Surrogate-model predictions

Task: estimate the surrogate r²SCAN+rVV10 result for Fm-3m Pt(100) on Fm-3m PbTe(110) (remark: this method failed a lab check: work of separation).
Answer: interfacial work of separation 2.17 J/m^2

Task: estimate the surrogate r²SCAN+rVV10 result for Mo2B(101)/YGe(111).
Answer: interfacial work of separation 3.21 J/m^2

Task: estimate the surrogate r²SCAN+rVV10 result for BiOCl(001)/Cu3TaSe4(100).
Answer: interfacial work of separation 0.51 J/m^2

Task: estimate the surrogate r²SCAN+rVV10 result for P-6m2 GaSe(0001) on P-3m1 Nd2O2Se(01-11).
Answer: interfacial work of separation 0.32 J/m^2

Q: What does surrogate r²SCAN+rVV10 give for ZrW2(111)/Rb2P3(001) (remark: this method failed a lab check: work of separation)?
A: The interfacial work of separation is 0.71 J/m^2.

Q: What does surrogate r²SCAN+rVV10 give for Pd2Ge(10-10)/CaMg2N2(10-11) (remark: this method failed a lab check: work of separation)?
A: The interfacial work of separation is 1.69 J/m^2.

Q: What does surrogate r²SCAN+rVV10 give for InGaSb2(001) [zincblende (100)]/SnF3(100)?
A: The interfacial work of separation is 0.55 J/m^2.

Q: What does surrogate r²SCAN+rVV10 give for Zr-terminated orthorhombic perovskite-structured CaZrO3(010) covered by Pd(001) (remark: this method failed a lab check: a work of adhesion's change between two substrates)?
A: The interfacial work of separation is 1.57 J/m^2.

Task: estimate the surrogate r²SCAN+rVV10 result for VTc(110)/In4Sn3O12(01-1) (remark: this method failed a lab check: work of separation).
Answer: interfacial work of separation 2.93 J/m^2

Q: What does surrogate r²SCAN+rVV10 give for Cr3C(001)/TiSi2(001) (Cmcm)?
A: The interfacial work of separation is 4.69 J/m^2.

Task: estimate the surrogate r²SCAN+rVV10 result for ZrSi2(010)/LaBi(100).
Answer: interfacial work of separation 1.45 J/m^2

Q: What does surrogate r²SCAN+rVV10 give for ThSe(100)/CsGeI3(11-20) (remark: this method failed a lab check: work of separation)?
A: The interfacial work of separation is 0.43 J/m^2.

Q: What does surrogate r²SCAN+rVV10 give for PdSi(011)/LaCu2(0001)?
A: The interfacial work of separation is 2.73 J/m^2.

Task: estimate the surrogate r²SCAN+rVV10 result for MnPt(110)/ZnSe(110) (remark: this method failed a lab check: work of separation).
Answer: interfacial work of separation 1.34 J/m^2

Q: What does surrogate r²SCAN+rVV10 give for Mo3Si(100)/TaO2(100)?
A: The interfacial work of separation is 2.6 J/m^2.

Q: What does surrogate r²SCAN+rVV10 give for Pb(110)/Nb5N6(10-10)?
A: The interfacial work of separation is 1.88 J/m^2.

Task: estimate the surrogate r²SCAN+rVV10 result for CaAl4O7(100)/BaI2(001).
Answer: interfacial work of separation 0.83 J/m^2

Task: estimate the surrogate r²SCAN+rVV10 result for AuSn(0001)/MoP2(111).
Answer: interfacial work of separation 1.76 J/m^2

Q: What does surrogate r²SCAN+rVV10 give for W2C(010)/SrSn(010)?
A: The interfacial work of separation is 2.26 J/m^2.

Task: estimate the surrogate r²SCAN+rVV10 result for AuZn(110)/CaSO4(100) (remark: this method failed a lab check: work of separation).
Answer: interfacial work of separation 0.42 J/m^2

Task: estimate the surrogate r²SCAN+rVV10 result for Pm-3m LaMg(100) on Pm-3m TmTl(110).
Answer: interfacial work of separation 1.73 J/m^2

Q: What does surrogate r²SCAN+rVV10 give for GdInO3(10-10)/ZnTe(100)?
A: The interfacial work of separation is 1.07 J/m^2.

Q: What does surrogate r²SCAN+rVV10 give for HoHg(111)/In4Te3(010) (remark: this method failed a lab check: work of separation)?
A: The interfacial work of separation is 1.74 J/m^2.

Task: estimate the surrogate r²SCAN+rVV10 result for In(001)/NiAs(10-11).
Answer: interfacial work of separation 1.9 J/m^2

Q: What does surrogate r²SCAN+rVV10 give for HfB12(111)/c-BN(111)B (remark: this method failed a lab check: work of separation)?
A: The interfacial work of separation is 4.62 J/m^2.

Task: estimate the surrogate r²SCAN+rVV10 result for Si(111)/Bi2Te3(0001).
Answer: interfacial work of separation 1.02 J/m^2

Q: What does surrogate r²SCAN+rVV10 give for TiAl3(001)/NaCl(100) (remark: this method failed a lab check: work of separation)?
A: The interfacial work of separation is 0.8 J/m^2.

Q: What does surrogate r²SCAN+rVV10 give for Nb(110)/SrMg2N2(0001) (remark: this method failed a lab check: work of separation)?
A: The interfacial work of separation is 1.66 J/m^2.

Task: estimate the surrogate r²SCAN+rVV10 result for AlN(10-10)/RbI(100).
Answer: interfacial work of separation 0.72 J/m^2

Task: estimate the surrogate r²SCAN+rVV10 result for B(10-11)/AlSb(111)A.
Answer: interfacial work of separation 1.86 J/m^2

Q: What does surrogate r²SCAN+rVV10 give for c-BN(111)B/InF3(0001)?
A: The interfacial work of separation is 2.36 J/m^2.

Q: What does surrogate r²SCAN+rVV10 give for Fm-3m Pt(111) on F-43m AlAs(110) (remark: this method failed a lab check: work of separation)?
A: The interfacial work of separation is 2.77 J/m^2.